ML-r2SCAN+rVV10 with HSE06 band edges predicts that the Os (0001)–β-NaFeO2-structured LiGaO2 (100) interface has an electron barrier of 1.88 eV.